Machine-learning estimates, not calculations

- P41212 TeO2(100) covered by R-3 MgPdF6(01-12): surrogate r2SCAN+rVV10 work of separation 0.4 J/m²
- Fm-3m Pb(100) covered by P21/m TaS3(10-1): surrogate r2SCAN+rVV10 work of separation 0.4 J/m²
- GaN(10−10) (wurtzite structure)/Au(111) interface: surrogate r2SCAN+rVV10 (remark: this method failed its lab check) work of separation 1.6 J/m²
- Pm-3m VTc(100) on Fm-3m CaF2(110): surrogate r2SCAN+rVV10 (remark: this method failed a lab check: work of separation) work of separation 1.1 J/m²